Estimated by a model fitted to DFT

Q: What does ML-estimated r2SCAN+rVV10 give for orthorhombic CaH₂(001) with a t-ZrO₂(001) overlayer?
A: The work of separation per unit area is 1.1 J m-2.

Q: What does ML-estimated r2SCAN+rVV10 give for cubic LaS(100) with a CsCl-type HoMg(100) overlayer?
A: The work of separation per unit area is 1.3 J m-2.